Machine-learning estimates for real and hypothetical materials (not simulated directly):

Formula & Symmetry & Theory & in-plane (ab) hole effective mass [m_0] \\
\hline
ordered Zn$_{0.75}$Cd$_{0.25}$Te & I$\bar{4}$2m & ML-r2SCAN+rVV10 & 0.54 \\
B$_{2}$O$_{2}$S & P$\bar{3}$m1 & ML-r2SCAN & 0.94 \\
B$_{2}$O$_{7}$SiSr$_{2}$ & P$\bar{4}$2$_{1}$m & ML-r2SCAN & 7.2 \\
AsBeNaO$_{4}$ & I$\bar{4}$ & ML-r2SCAN & 6.1 \\
CoF$_{6}$GaPd & P$\bar{3}$1c & ML-r2SCAN+U & 12.8 \\
BiCa2AtO6 & R3 & ML-r2SCAN & 2.39 \\
Cl$_{6}$IrNiRb & P312 & ML-r2SCAN+U+rVV10 & 5.5 \\
calcium cyanamide & P3$_{1}$21 & ML-r2SCAN & 3.7 \\
Cl$_{6}$LiNaSr$_{2}$ & R3 & ML-r2SCAN+rVV10 & 7.2 \\
Cs4K2BiP & P-6m2 & ML-r2SCAN+rVV10 & 2.21 \\
CI$_{2}$Lu$_{2}$ & P$\bar{3}$m1 & ML-r2SCAN+rVV10 & 0.47 \\
Dy2O2S & P-3m1 & ML-r2SCAN & 0.74 \\